| compound | theory | remark | ideal work of separation (W_sep) [J m-2] |
|---|---|---|---|
| Ba(110)/corundum-structured In2O3(11−20) | ML-r²SCAN+rVV10 | this method failed a lab check | 2.4 |
| Na(110)/C-terminated MoC(0001) | ML-r²SCAN+rVV10 | this method failed a lab check | 2.2 |
| Sr(001)/LiYF4(101) | ML-r²SCAN+rVV10 | this method failed a lab check | 0.5 |
| Os(0001)/WSi2(110) | ML-r²SCAN+rVV10 | this method failed a lab check | 5.3 |
| Bi(0001) on AlF3(10−10) (rhombohedral trifluoride structure) | ML-r²SCAN+rVV10 | this method failed a lab check | 0.2 |
| TiAl(101)/NbC(110) | ML-r²SCAN+rVV10 | this method failed a lab check | 4.4 |
| Ir(001)/HfSi2(101) | ML-r²SCAN+rVV10 | this method failed a lab check | 5.1 |
| W(110)/SnO2(110) | ML-r²SCAN+rVV10 | this method failed a lab check | 2.6 |
| Zr(0001)/WO2(100) | ML-r²SCAN+rVV10 | this method failed a lab check | 3.4 |
| Zr(0001)/Al-terminated Nb2AlC(0001) | ML-r²SCAN+rVV10 | this method failed a lab check | 3.7 |
| Y(0001)/B-terminated ScB2(0001) | ML-r²SCAN+rVV10 | this method failed a lab check | 5.4 |
| Ga(010) on NbSi2(0001) (C40 structure) | ML-r²SCAN+rVV10 | this method failed a lab check | 2.4 |
| TiN(001)/baddeleyite-structured ZrO2(001) | ML-r²SCAN+rVV10 | this method failed a lab check | 1.4 |
| TiN(001)/N-terminated Ti3AlN(111) | ML-r²SCAN+rVV10 | this method failed a lab check | 2.2 |
| Pd(001)/B-terminated TiB2(0001) | ML-r²SCAN+rVV10 | this method failed a lab check | 4.7 |
| Co(0001)/TaC(110) | ML-r²SCAN+rVV10 | this method failed a lab check | 4.5 |
| Cu(111)/Ti2N(101) | ML-r²SCAN+rVV10 | this method failed a lab check | 2.8 |
| TiN(001) on Pt2Si(100) (ThH2 structure) | ML-r²SCAN+rVV10 | this method failed a lab check | 2.0 |
| Ga(010)/CaZrO3(001) | ML-r²SCAN+rVV10 | this method failed a lab check | 1.1 |
| Au(001)/TaSi2(11−21) | ML-r²SCAN+rVV10 | this method failed a lab check | 2.8 |
| CuZn(110)/NbC(110) | ML-r²SCAN+rVV10 | this method failed a lab check | 3.3 |
| Cr(110)/WSi2(101) | ML-r²SCAN+rVV10 | this method failed a lab check | 4.2 |
| Ba(110)/TiO2-terminated BaTiO3(001) | ML-r²SCAN+rVV10 | this method failed a lab check | 2.2 |
| CuAu(101)/CaO(001) | ML-r²SCAN+rVV10 | this method failed a lab check | 0.9 |